Machine-learning estimates, not calculations

Task: estimate the ML-estimated HSE06 result for substitutional La on the Hf sublattice beside an As_O substitution in polar orthorhombic HfO2 (remark: shallow levels aren't counted).
Answer: location of ε(+4/+2) above the valence band edge 1.85 eV

Task: estimate the ML-estimated HSE06 result for the nearest-neighbour configuration of a single Fe interstitial and Mo at a site normally held by Al in θ-Al2O3.
Answer: stabilization energy of the pair in Mo_Al(+2) + Fe_i(+2) → Mo_Al–Fe_i(+4) -1.79 eV